According to ML-HSE06 hybrid DFT, NaY2SnO7 [Fmm2] has a predicted band gap of 2.54 eV.

At the ML-evGW0 level, orthorhombic Cs2BaF4 [Pnma] shows a predicted band gap of 10.52 eV.

According to ML-HSE06 hybrid DFT, trigonal V2MgRb2Cs4O8Te [P-3m1] has a predicted band gap of 2.91 eV.

At the ML-DD-RSH-CAM level, monoclinic Sr3P2 [C2/m] shows a predicted band gap of 2.04 eV.

At the ML-DD-r2SCANH with spin-orbit coupling level, rhombohedral IrBi6O12 [R-3] shows a predicted band gap of 1.40 eV.

At the ML-HSE06 hybrid DFT level, tetragonal CrNi16Mg15O32 [I4/mmm] shows a predicted band gap of 2.15 eV.

At the ML-HSE06 hybrid DFT level, orthorhombic C5H5BrClN [Pca2_1] shows a predicted band gap of 3.98 eV.

According to ML-HSE06 hybrid DFT, monoclinic GaBaH5 [P2_1] has a predicted band gap of 4.18 eV.

According to ML-HSE06 hybrid DFT, triclinic Cu4Fe5CrSrO16 [P-1] has a predicted band gap of 0.62 eV.

At the ML-DD-RSH-CAM with spin-orbit coupling level, tetragonal Be3SiSn2P6 [I-42d] shows a predicted band gap of 1.60 eV.

At the ML-HSE06 hybrid DFT level, La13Ge4Bi3As2 [Pm] shows a predicted band gap of 0.00 eV.

According to ML-HSE06 hybrid DFT, rhombohedral Lu2GeBr2 [R-3m] has a predicted band gap of 0.52 eV.

According to ML-HSE06 hybrid DFT, V2IrAl [F-43m] has a predicted band gap of 0.00 eV.

At the ML-HSE06 hybrid DFT level, hexagonal Sn2Ni3O7 [P6_3/mmc] shows a predicted band gap of 2.27 eV.

At the ML-HSE06 hybrid DFT level, rhombohedral Sn2S3O12 [R-3] shows a predicted band gap of 4.69 eV.

At the ML-HSE06 hybrid DFT level, orthorhombic Na2MoO6Se [Pnma] shows a predicted band gap of 4.51 eV.

According to ML-HSEsol, tetragonal In2BePo4 [I-4] has a predicted band gap of 0.78 eV.

At the ML-HSE06 hybrid DFT level, rhombohedral Pt2Te3 [R-3m] shows a predicted band gap of 0.00 eV.

At the ML-HSE06 hybrid DFT level, rhombohedral TlSbSe2 [R-3] shows a predicted band gap of 0.90 eV.

At the ML-HSE06 hybrid DFT level, orthorhombic CrSO4 [Cmcm] shows a predicted band gap of 3.25 eV.

According to ML-HSE06 hybrid DFT, monoclinic ZnLi4P2 [Cc] has a predicted band gap of 1.93 eV.

At the ML-HSE06 hybrid DFT level, Ge16Te3S21Cl16 [P2/m] shows a predicted band gap of 2.23 eV.

At the ML-HSE06 hybrid DFT level, monoclinic NbGaLi4O6 [C2] shows a predicted band gap of 5.26 eV.

According to ML-HSE06 hybrid DFT, triclinic In8CAs7S31F [P1] has a predicted band gap of 2.63 eV.